Estimated by a model fitted to DFT

Q: What does surrogate HSE06 give for the Bi_C-Te_C pair in 3C-SiC (space group F-43m) (remark: shallow levels aren't counted)?
A: The position of the +2/+1 level above the VBM is 1.99 eV.

Task: estimate the ML-estimated HSE06 result for the H_i defect and Re substituting for Hf on neighbouring sites in monoclinic HfO2.
Answer: charge-conserving binding energy for Re_Hf(0) + H_i(-1) → Re_Hf–H_i(-1) 0.42 eV